Compound & Functional & Unrelaxed work of adhesion [J/m^2] \\
\hline
monolayer GaS on Cu(100) & ML-r2SCAN+rVV10 & 0.71 \\
monolayer PtTe2 supported on ZrTe2 & ML-r2SCAN+rVV10 & 0.26 \\
monolayer phosphorene supported on Cr(100) & ML-r2SCAN+rVV10 & 6.57 \\
monolayer Sb2Te3 supported on Ti2CCl2 & ML-r2SCAN+rVV10 & 0.22 \\
monolayer BiOCl supported on Hf(10-10) & ML-r2SCAN+rVV10 & 3.15 \\
monolayer ZrS2 on CoSi2(111) & ML-r2SCAN+rVV10 & 0.63 \\
monolayer arsenene on Cu(100) & ML-r2SCAN+rVV10 & 1.23 \\
monolayer PbI2 supported on Ir(111) & ML-r2SCAN+rVV10 & 0.45 \\
monolayer Bi2Te3 supported on Pd(110) & ML-r2SCAN+rVV10 & 2.61 \\
monolayer GaS on PdBi2 & ML-r2SCAN+rVV10 & 0.25 \\
monolayer PtSe2 supported on NiSi2(110) & ML-r2SCAN+rVV10 & 0.50 \\
monolayer WSi2N4 supported on ZrN(100) & ML-r2SCAN+rVV10 & 0.61 \\